| compound | space group | functional | ideal PCE at 0.5 μm absorber thickness (direct transitions only) [%] |
|---|---|---|---|
| Mn5V9TeO19F3 | P1 | ML-r2SCAN+U shifted to the HSE06 gap | 22 |
| RbMgRhCl6 | P312 | ML-r2SCAN+rVV10 shifted to the HSE06 gap | 1 |